Typical ML-estimated formation enthalpy of Cs4KLaCdCl10: -2.34 eV per atom

Typical ML-estimated formation enthalpy of LiBI4: -0.48 eV per atom

Typical ML-estimated formation enthalpy of Er5Bi3: -0.86 eV per atom

Typical ML-estimated formation enthalpy of Cu(NaO)2: -1.41 eV per atom

Typical ML-estimated formation enthalpy of VBrO4: -1.05 eV per atom

Typical ML-estimated formation enthalpy of lutetium oxyfluoride [Pmmn]: -4.21 eV per atom

Typical ML-estimated formation enthalpy of Cr0.6Fe0.4: 0.08 eV per atom

Typical ML-estimated formation enthalpy of Li16.42Si3.76Ge0.24: -0.25 eV per atom

Typical ML-estimated formation enthalpy of Sr(HO)2: -1.97 eV per atom

Typical ML-estimated formation enthalpy of Ba2CoO3 [P-3m1]: -2.20 eV per atom

Typical ML-estimated formation enthalpy of ZrTa2: 0.01 eV per atom

Typical ML-estimated formation enthalpy of Ce2Dy2PdS7: -2.07 eV per atom

Typical ML-estimated formation enthalpy of Sr6Cu3B6Mo2S22: -1.17 eV per atom

Typical ML-estimated formation enthalpy of TmRhS3: -1.38 eV per atom

Typical ML-estimated formation enthalpy of Ta2Cd7: 0.06 eV per atom

Typical ML-estimated formation enthalpy of S2TiZr: -1.71 eV per atom